Estimated by a model fitted to DFT

| Compound | Space group | System | Theory | Remark | Result |
|---|---|---|---|---|---|
| 4H-SiC | P63mc | Ge on Si's site next to interstitial Be | ML-estimated HSE06 hybrid DFT | - | binding energy (positive if they attract) (between neutral defects) 0.03 eV |
| m-HfO2 | - | complex of a silicon-on-hafnium substitution and an iron-on-hafnium substitution | estimated HSE06 hybrid DFT | shallow levels aren't counted | transition level below conduction band (0/-1) 4.51 eV |